Surrogate-model predictions

compound	symmetry	case	method	result
baddeleyite-type HfO2	-	complex of a beryllium atom occupying a hafnium site and an extra, interstitial lithium atom	ML-HSE06	neutral complex dissociation energy 5.54 eV
h-BN	P63/mmc	Ga on B's site next to In on B's site	estimated HSE06	binding energy (positive if they attract) (Ga_B(0) + In_B(+1) → Ga_B–In_B(+1)) 0.33 eV
m-ZrO2	-	nearest-neighbor pair of interstitial Na and substitutional Al on the Zr sublattice	surrogate HSE06	binding energy in the neutral charge state 5.18 eV
silicon	-	Si monovacancy and an extra Cu atom between lattice sites side by side	surrogate HSE06	neutral binding energy 2.01 eV